# Properties predicted by machine learning for real and hypothetical materials

We ran ML-DFT (r2SCAN) on the (130) surface of VRuB3 (Cmcm) and found that its γ_surf is 2.01 J/m^2.